formula; space group; system; functional; remark; result
Ta(110)–PtSi(011) interface; -; -; ML-r2SCAN+rVV10; this method failed a lab check; W_sep 3.86 J/m2
Bi₂GeHfO₆; R3, No. 146; (01-12) slab; ML-r2SCAN+U; -; E_surf 0.56 J/m2
tetragonal Bi₂OS₂(001) on a tetragonal MgF₂(100) substrate; -; -; ML-r2SCAN+rVV10; this method failed a lab check; W_sep 0.27 J/m2
Cl₃Tl; Cmcm, No. 63; -; ML-r2SCAN and r2SCAN+rVV10; -; low-frequency dielectric constant 10.9
La₁₉.₇Ba₁₄.₃Ge₄.₅Ta₂.₅O₅₉ glass; -; -; ML-r2SCAN with HSE06's shift; "a learned potential made the glass; this method failed a lab check"; predicted band gap energy by the Tauc method 4.73 eV
Ag(001)–AlN(10−10) interface; -; -; ML-r2SCAN+rVV10 with HSE06 band edges; -; Schottky barrier height for electrons 3.14 eV
amorphous Al40La36Ta24 oxide; -; -; ML-HSE; a learned potential made the glass; predicted Eg including tail states 5.28 eV
IrOs on amorphous SiO2; -; -; ML-r²SCAN; "a learned potential made the glass; this method failed a lab check"; effective work function 4.69 eV
amorphous Ti80As13Si7 oxide; -; -; ML-r²SCAN; a learned potential made the glass; ε(0) 22.7
As₅GeSc₈; I-4, No. 82; -; ML-r²SCAN; -; shear elastic modulus 48.6 GPa
GePt₂Sr₂; Fdd2, No. 43; (001) slab; ML-BEEF-vdW, on RPBE's structures; -; ΔE_ads of O* (DFT, BEEF-vdW) -1.22 eV
Cr₁₀Fe₅Si₃; P-6m2, No. 187; -; ML-r²SCAN; -; plasma energy 1.81 eV